Estimates, from a fitted model

# ML-estimated elastic constant C11 [GPa]; ML-estimated thermal conductivity [W/(m K)]; ML-estimated volume per atom [Å³]; ML-estimated melting temperature [K]
Fe0.38Ni0.62 240 122 11.40 1646
CsBaF3 (Pm-3m) 68 1.55 23.4 1274
Fe$_{0.5}$Mn$_{0.5}$ (Fm-3m) 190 28.3 11.99 1659
CsZnBr$_3$ 22 0.445 34.7 681
Li$_6$WSe$_6$ 35 1.70 22.3 930
FeIrBi$_6$ 90 1.98 26.4 741
Si0.05Rh0.95 410 71 13.70 1989
MgGe 100 14.8 20.3 977
EuPt$_5$ (P6/mmm) 250 28.2 18.15 2216
Ga4Ge3 100 4.40 20.5 549
V0.19W0.81 470 130 15.39 3069
Hf$_{0.3}$Ti$_{0.7}$ 160 17.8 19.11 1827
SrCo$_{0.97}$Nb$_{0.03}$O$_3$ 210 4.65 11.42 1529
BaYCrCuO5 (P4mm) 270 3.52 12.60 1947
Ce$_2$Hg 54 6.3 30.6 1043
Fe$_{0.57}$V$_{0.43}$ 230 13.7 12.17 1549